A fitted model's guesses for possibly hypothetical materials (not calculations):

According to ML-r2SCAN with HSE06's shift, glassy Ge6Te36Se58 (at.%) (remark: a learned potential made the glass; this method failed a lab check) has an estimated Tauc gap of 0.9 eV.